Q: What does ML-r²SCAN with HSE06's shift give for amorphous LaSb alloy (atomic ratio La:Sb = 61:39) (remark: a learned potential made the glass; this method failed a lab check)?
A: The estimated Tauc gap is 2.16 eV.